Machine-learning estimates for possibly hypothetical materials (not simulated directly):

1. amorphous In70Si22S8 oxide: ML-r²SCAN+rVV10 (remark: a learned potential made the glass) elastic modulus (E) 91 GPa